Estimates, from a fitted model

For each compound: ML-estimated band gap [eV]; ML-estimated Debye temperature θ_D [kelvins]
Cs2Ag2SiSe4 2.6, 140
Na0.06Ag0.94BiSe2 0.44, 169
La3LuS6 2.1, 280
Ba2GdGaS5 (Cmc21) 3.1, 254
LuAl2Fe4P9O33 3.1, 528
LiSbMg0.8Cd0.2 1.1, 296
Sn0.7Ge0.3S2 2.7, 212
Ge0.8842Sn0.0982Te 0.63, 206
Sb2Se2.3S0.7 1.2, 181
CuPt3O4 1.0, 276
H10C6N1.94B0.06O 3.4, 318
RbCd2BCl2O3 4.9, 184
NaIn3Te5 1.4, 140
CuAg(PAs3)2 1.0, 271
Al0.5Mn0.5B12C2 1.8, 1130
GdFe0.6Mn0.4O3 1.4, 436
DySe66 1.8, 151
AlP0.966Sb0.034 2.3, 514
SrCuS0.15Se0.85F (P4/nmm) 2.8, 293
Sr3Ga6NiGe3Se19 2.0, 216
Ba3SnSb1.96P0.04Se8 1.0, 183
V4Sb4O11 1.2, 373
Al0.88Mn0.12P 2.1, 461
Pd0.8Zn0.2S2 1.2, 289